# Learned estimates of DFT results for real and hypothetical materials (not calculations)

## Mg5GaB4Pd3O10 (space group P-4m2)
ML-DFT (r2SCAN) results
plasma energy ħω_p: 3.07 eV